Estimated by a model fitted to DFT

polar orthorhombic HfO2, complex of a single Cu interstitial and the O interstitial at nearest-neighbour separation | estimated HSE06 | equilibrium binding energy at the conduction band's bottom: 0.05 eV
diamond cubic Si (Fd-3m), Ga on Si's site next to P on Si's site | surrogate HSE06 | charge-neutral pair binding energy: 1.93 eV
diamond-cubic Ge (Fd-3m), complex of C replacing a Ge atom and Mg on the Ge site | ML-predicted HSE06 | binding energy (positive if they attract) (between neutral defects): 0.76 eV
4H-SiC, F in place of one C atom paired with O in place of one C atom | estimated HSE06 | binding energy of the +1 complex: 1.34 eV